Machine-learning estimates, not calculations

ML-predicted r2SCAN+rVV10 predicts that Ir(001) deposited on Sr2TiO4(001) (remark: this method failed a lab check: a work of adhesion's change between two substrates) has a work of separation (WoS) of 1.34 J m-2.

ML-predicted r2SCAN+rVV10 gives Pm-3m BaNbO3(100) on Pm-3m NdCd(100) a work of interfacial separation of 2.19 J m-2.

ML-predicted r2SCAN+rVV10 predicts that P4/nmm PbBrF(001) on P42/mnm TiO2(101) has a work of interfacial separation of 0.27 J m-2.

ML-predicted r2SCAN+rVV10 predicts that chalcopyrite MgGeAs2(001) with a chalcopyrite MgGeP2(101) overlayer has a work of interfacial separation of 1.44 J m-2.

ML-predicted r2SCAN+rVV10 predicts that hexagonal YB2(10-11) with a cubic Sc3InN(100) overlayer has a work of interfacial separation of 2.45 J m-2.

ML-predicted r2SCAN+rVV10 predicts that cubic YZn(110) with a pyrochlore Bi2Ir2O7(100) overlayer has a work of interfacial separation of 4.34 J m-2.

ML-predicted r2SCAN+rVV10 gives CuZn(110) deposited on WSi-terminated W5Si3(110) (remark: this method has passed no lab check, and failed one on pairs that react) a work of separation (WoS) of 3.6 J m-2.

ML-predicted r2SCAN+rVV10 gives orthorhombic YGe3(010) with a tetragonal TaO2(110) overlayer a work of interfacial separation of 2.34 J m-2.

ML-predicted r2SCAN+rVV10 predicts that P4132 Nb3Al2C(100) on R-3 BaSnF6(10-10) (remark: this method failed a lab check: work of separation) has a work of interfacial separation of 1.87 J m-2.

ML-predicted r2SCAN+rVV10 gives Ce(001) deposited on La-terminated La2SiO5(010) (remark: this method failed a lab check: a work of adhesion's change between two substrates) a work of separation (WoS) of 1.45 J m-2.

ML-predicted r2SCAN+rVV10 gives trigonal Pr2O3(0001) with a cubic Ca(110) overlayer (remark: this method failed a lab check: work of separation) a work of interfacial separation of 0.98 J m-2.

ML-predicted r2SCAN+rVV10 predicts that P63mc AlN(11-20) on I41/amd CaCrO4(101) has a work of interfacial separation of 1.24 J m-2.

ML-predicted r2SCAN+rVV10 predicts that Pbcn FeAl3Si2(001) on F-43m NbFeSb(100) (remark: this method failed a lab check: work of separation) has a work of interfacial separation of 3.4 J m-2.

ML-predicted r2SCAN+rVV10 gives I4/mcm Ta2B(001) on I4/mmm Ba2SnO4(001) (remark: this method failed a lab check: work of separation) a work of interfacial separation of 0.99 J m-2.

ML-predicted r2SCAN+rVV10 gives α-Th(100) with a tetragonal MnGa(001) overlayer a work of interfacial separation of 2.93 J m-2.

ML-predicted r2SCAN+rVV10 gives hexagonal NiSb(10-11) with a fcc Pt(110) overlayer a work of interfacial separation of 3.55 J m-2.

ML-predicted r2SCAN+rVV10 gives cubic SrTl(111) with a monoclinic ZrTe3(001) overlayer a work of interfacial separation of 1.15 J m-2.

ML-predicted r2SCAN+rVV10 predicts that P63mc ZnS(10-10) [4H polytype] on Pmn21 Cu2MgSiS4(010) has a work of interfacial separation of 0.58 J m-2.

ML-predicted r2SCAN+rVV10 gives rhombohedral LaAlO3(11-20) with a cubic LaMg(110) overlayer (remark: this method failed a lab check: work of separation) a work of interfacial separation of 2.32 J m-2.

ML-predicted r2SCAN+rVV10 gives cubic TiW(111) [bcc (111)] with a hexagonal NbSe2(0001) overlayer a work of interfacial separation of 2.87 J m-2.

ML-predicted r2SCAN+rVV10 predicts that B2 HoRh(111) with an orthorhombic SrNbO3(010) overlayer has a work of interfacial separation of 2.75 J m-2.

ML-predicted r2SCAN+rVV10 gives tetragonal CuBSe2(101) with a tetragonal Zr2Ni(211) overlayer (remark: this method failed a lab check: work of separation) a work of interfacial separation of 3.04 J m-2.

ML-predicted r2SCAN+rVV10 predicts that Pm-3m SrHg(110) on R-3m Cs2O(10-14) (remark: this method failed a lab check: work of separation) has a work of interfacial separation of 0.76 J m-2.

ML-predicted r2SCAN+rVV10 predicts that cubic Nb3Ge(100) with a rhombohedral Bi4Se3(0001) overlayer has a work of interfacial separation of 2.37 J m-2.

ML-predicted r2SCAN+rVV10 gives monoclinic ScAl3N4(010) [wurtzite (11-20)] with a monoclinic NiPS3(001) overlayer a work of interfacial separation of 0.51 J m-2.

ML-predicted r2SCAN+rVV10 predicts that trigonal BiPO4(10-10) with an orthorhombic Pt2Ge3(100) overlayer (remark: this method failed a lab check: work of separation) has a work of interfacial separation of 1.06 J m-2.

ML-predicted r2SCAN+rVV10 gives I-42d CaGeN2(101) on I-42d ZnCN2(100) a work of interfacial separation of 1.53 J m-2.

ML-predicted r2SCAN+rVV10 predicts that tetragonal AgAlS2(101) with a cubic SrMg(110) overlayer (remark: this method failed a lab check: work of separation) has a work of interfacial separation of 1.46 J m-2.

ML-predicted r2SCAN+rVV10 gives Sr(001) deposited on Pd2Si(10−11) (remark: this method has passed no lab check, and failed one on pairs that react) a work of separation (WoS) of 2.04 J m-2.

ML-predicted r2SCAN+rVV10 gives Ta(110) deposited on Si-terminated Ti3SiC2(0001) (remark: this method has passed no lab check, and failed one on pairs that react) a work of separation (WoS) of 4.98 J m-2.

ML-predicted r2SCAN+rVV10 predicts that Fm-3m Ni(111) on Cmcm HfSi2(010) has a work of interfacial separation of 4.76 J m-2.

ML-predicted r2SCAN+rVV10 predicts that P63/mmc Ti2AlN(0001) on I4/mcm Hf2Ge(211) has a work of interfacial separation of 4.06 J m-2.